Estimated by a model fitted to DFT

## I41/amd Mo2N(101) on Pm-3m CuAu3(111)
estimated r2SCAN+rVV10 results
work per unit area to separate the interface into two free surfaces: 4.06 J/m2

## ZrNi3(10-10) (P63/mmc)/tungsten(111) (Im-3m)
estimated r2SCAN+rVV10 results
work per unit area to separate the interface into two free surfaces: 4.47 J/m2

## P6/mmm AlB2(0001) on P63/mmc MoSe2(0001)
estimated r2SCAN+rVV10 results
remark: this method failed a lab check: work of separation
work per unit area to separate the interface into two free surfaces: 0.38 J/m2

## tantalum(111) (Im-3m)/barium titanate (11-20) (R3m)
estimated r2SCAN+rVV10 results
remark: this method failed a lab check: work of separation
work per unit area to separate the interface into two free surfaces: 2.31 J/m2

## V6Si5(110) (Ibam)/ditungsten boride (101) (I4/mcm)
estimated r2SCAN+rVV10 results
work per unit area to separate the interface into two free surfaces: 5.08 J/m2

## R-3m PtTe(0001) on P21/m TiS3(001)
estimated r2SCAN+rVV10 results
remark: this method failed a lab check: work of separation
work per unit area to separate the interface into two free surfaces: 0.36 J/m2

## molybdenum monocarbide (10-10) (P-6m2)/niobium nitride (10-10) (P-6m2)
estimated r2SCAN+rVV10 results
work per unit area to separate the interface into two free surfaces: 3.31 J/m2

## lithium(111) (Im-3m)/titanium aluminide (001) (P4/mmm)
estimated r2SCAN+rVV10 results
work per unit area to separate the interface into two free surfaces: 2.28 J/m2

## zinc(0001) (P63/mmc)/barium hexafluorogermanate (10-10) (R-3m)
estimated r2SCAN+rVV10 results
remark: this method failed a lab check: work of separation
work per unit area to separate the interface into two free surfaces: 0.27 J/m2

## zirconium(10-10) (P63/mmc)/tantalum phosphide (101) (I41md)
estimated r2SCAN+rVV10 results
work per unit area to separate the interface into two free surfaces: 4.32 J/m2

## P63/m Nb3Se4(10-10) on I41md TaP(001)
estimated r2SCAN+rVV10 results
work per unit area to separate the interface into two free surfaces: 2.87 J/m2

## magnesium hydride (110) (P42/mnm)/silicon diselenide (010) (Ibam)
estimated r2SCAN+rVV10 results
work per unit area to separate the interface into two free surfaces: 0.18 J/m2